Cs2(N3)Br in P42/mcm by ML-r2SCAN+rVV10 shifted to the HSE06 gap => estimated optical absorption onset relative to Eg 0.313 eV
La4Ba5TeO14 in P4/mnc by ML-r2SCAN shifted to the HSE06 gap => refractive index along the c axis at 589 nm 1.97
LiMgN (lithium magnesium nitride) in P21/c by ML-r2SCAN shifted to the HSE06 gap => optical absorption edge at 1 μm⁻¹ (direct transitions only) 3.30 eV
Ba6Al3B2Ir5 in P63/mmc by ML-r2SCAN => DFT+SOC formation energy -0.49 eV per atom
TiGeSe in P4/nmm by ML-r2SCAN => lowest plasmon frequency 20.1 eV
Li2Si2O5 (LS2) in Imm2 by ML-r2SCAN => longitudinal d_max 5.3 pC/N
Mn2LaAs3P in Cmm2 by ML-r2SCAN => intensity reflection coefficient at 650 nm 48.5 %
2H-silver aluminum oxide by ML-r2SCAN => vibrational Helmholtz free energy at 298 K 48 meV per atom
C5H7N2O3PZn in P21/c by ML-r2SCAN+rVV10 => density 2.11 g/cm3
AgC3N2H6Se in P-1 by ML-r2SCAN+rVV10 => density 2.83 g/cm3
MgxZn1−xO (x = 0.1875)–GaN heterointerface (substrate: GaN(10−10)) by ML-HSE06+SOC => estimated energy gap of GaN 3.03 eV
Cr3Al21Ba2O38 in P1 by ML-r2SCAN => Frohlich coupling strength for holes 9.4
Mg4Nb2O9 in P-3c1, W on Nb's site by ML-HSE06 (remark: further charges may be stable) => donor level (+/0) below Ec 1.24 eV
Ti4H3 in I4/mmm by ML-r2SCAN => −ε1/ε2 at 633 nm 0.05
CaBa2At4 in P4/nbm by ML-r2SCAN+rVV10 => dE_g/dP -79 meV/GPa
C2H8CdCl3N in P21/c by ML-r2SCAN shifted to the HSE06 gap+SOC => optical absorption edge at 10 μm⁻¹ (direct transitions only) 5.80 eV